Estimates, from a fitted model

The tabulated ML-estimated Poisson ratio of TiNbF is 0.27.
Co0.65Ni1.35Zn11 / ML-estimated Poisson's ratio ν / 0.29